Machine-learning estimates, not calculations

| Formula | Space group | Case | Functional | Remark | Energy of the 0/-1 transition above the valence band top [eV] |
|---|---|---|---|---|---|
| monoclinic HfO2 | P21/c | 1NN complex of one Na atom in an interstitial position with the Lu-on-Hf substitution | surrogate HSE06 | shallow levels aren't counted | 5.65 |